Surrogate-model predictions

estimated r2SCAN+rVV10 run on tetragonal CdZnTe2(100) [zincblende (110)] on a rhombohedral RbSmO2(10-14) substrate finished: work of separation W_sep = 0.5 J/m²